## AlFe<sub>5</sub>B<sub>2</sub> (#140)
ML-r2SCAN results
energy by which FM order is favored over the best competing order: 69 meV per magnetic atom

## GeV2O4 (Fd-3m)
ML-HSE06 results
energy by which FM order is favored over the best competing order: -265 meV per magnetic atom

## RhNi<sub>4</sub>Nb (#8)
ML-r2SCAN results
energy by which FM order is favored over the best competing order: 6 meV per magnetic atom

## Co<sub>3</sub>Mo<sub>3</sub>B<sub>2</sub> (#4)
ML-r2SCAN results
energy by which FM order is favored over the best competing order: 1 meV per magnetic atom